Neural-network predictions for materials that may not exist

Task: estimate the ML-r²SCAN result for a-Fe₇₈B₁₁Co₇Zr₄ (remark: a learned potential made the glass; the modulus is about 15% above a fully relaxed glass's).
Answer: Young's modulus (Y) 151 GPa

Task: estimate the ML-r2SCAN+rVV10 result for amorphous Ge18S37Se32Nb13 (remark: a learned potential made the glass).
Answer: Young's modulus (Y) 18.0 GPa

Q: What does ML-r2SCAN+rVV10 give for melt-quenched amorphous ZrO₂-SrO-SiO₂ (molar ratio 88:7:5) (remark: a learned potential made the glass)?
A: The Young's modulus (Y) is 128 GPa.

Q: What does ML-r2SCAN+rVV10 give for melt-quenched amorphous TiO₂-Nb₂O₅-La₂O₃ (molar ratio 70.1:24:5.8) (remark: a learned potential made the glass)?
A: The Young's modulus (Y) is 97 GPa.

Q: What does ML-r2SCAN+rVV10 give for melt-quenched amorphous Ba₀.₅₈B₀.₄₂O₁.₁₂N₀.₀₆ (remark: a learned potential made the glass)?
A: The Young's modulus (Y) is 40.6 GPa.

Task: estimate the ML-r2SCAN+rVV10 result for melt-quenched amorphous Se₄₆P₃₂As₂₂ (remark: a learned potential made the glass).
Answer: Young's modulus (Y) 17.3 GPa

Q: What does ML-r2SCAN+rVV10 give for amorphous Te61Zr31Sr8 oxide (remark: a learned potential made the glass)?
A: The Young's modulus (Y) is 54 GPa.

Task: estimate the ML-r2SCAN+rVV10 result for melt-quenched amorphous B₆₈Ti₁₇N₁₅ (mass density 2.168 g cm⁻³) (remark: a learned potential made the glass).
Answer: Young's modulus (Y) 247 GPa

Q: What does ML-r2SCAN+rVV10 give for amorphous Ni51Si49 oxynitride with 43% N (remark: a learned potential made the glass)?
A: The Young's modulus (Y) is 122 GPa.

Q: What does ML-r2SCAN+rVV10 give for amorphous In43Ag37Al20 oxide (remark: a learned potential made the glass)?
A: The Young's modulus (Y) is 89 GPa.

Q: What does ML-r2SCAN+rVV10 give for melt-quenched amorphous Se₆₅As₂₃Ag₁₂ (remark: a learned potential made the glass)?
A: The Young's modulus (Y) is 20.4 GPa.

Q: What does ML-r2SCAN+rVV10 give for melt-quenched amorphous La₀.₇₇Si₀.₁₄Al₀.₀₉O₀.₂₇N₀.₈₆ (remark: a learned potential made the glass)?
A: The Young's modulus (Y) is 80 GPa.

Task: estimate the ML-r2SCAN+rVV10 result for melt-quenched amorphous C₄₉Zr₃₂Si₁₉ (mass density 2.085 g cm⁻³) (remark: a learned potential made the glass).
Answer: Young's modulus (Y) 150 GPa

Task: estimate the ML-r2SCAN+rVV10 result for amorphous P40Zn19Se41 (remark: a learned potential made the glass).
Answer: Young's modulus (Y) 30.5 GPa

Q: What does ML-r2SCAN+rVV10 give for melt-quenched amorphous Te₆₅Al₂₄Ge₁₁ (remark: a learned potential made the glass)?
A: The Young's modulus (Y) is 24.8 GPa.

Task: estimate the ML-r2SCAN+rVV10 result for melt-quenched amorphous S₆₀Ge₂₃Se₁₇ (remark: a learned potential made the glass).
Answer: Young's modulus (Y) 11.8 GPa

Task: estimate the ML-r²SCAN result for a-Ni₇₃Zr₁₇Fe₁₀ (remark: a learned potential made the glass; the modulus is about 15% above a fully relaxed glass's).
Answer: Young's modulus (Y) 122 GPa

Task: estimate the ML-r2SCAN+rVV10 result for melt-quenched amorphous ZrO₂-P₂O₅ (molar ratio 90.7:9.3) (remark: a learned potential made the glass).
Answer: Young's modulus (Y) 116 GPa

Task: estimate the ML-r2SCAN+rVV10 result for amorphous Sn34Sb66 (remark: a learned potential made the glass).
Answer: Young's modulus (Y) 37.0 GPa

Q: What does ML-r2SCAN+rVV10 give for melt-quenched amorphous Ge₀.₈₂Y₀.₁₈O₀.₇₆N₀.₇₆ (remark: a learned potential made the glass)?
A: The Young's modulus (Y) is 109 GPa.

Task: estimate the ML-r2SCAN+rVV10 result for amorphous In61Ge39 oxide (remark: a learned potential made the glass).
Answer: Young's modulus (Y) 95 GPa

Task: estimate the ML-r2SCAN+rVV10 result for melt-quenched amorphous Se₇₆As₁₆Ge₅Sb₃ (remark: a learned potential made the glass).
Answer: Young's modulus (Y) 13.7 GPa

Q: What does ML-r2SCAN+rVV10 give for melt-quenched amorphous Se₄₁Sb₄₀Te₁₉ (remark: a learned potential made the glass)?
A: The Young's modulus (Y) is 19.8 GPa.

Task: estimate the ML-r2SCAN+rVV10 result for melt-quenched amorphous P₄₆As₃₁Nb₂₃ (remark: a learned potential made the glass).
Answer: Young's modulus (Y) 79 GPa